Approximate values from a learned model for materials that may not exist (not calculations).

[ML-r2SCAN] TiSn3O5 (#31), (010)-oriented surface: surface energy = 0.26 J/m2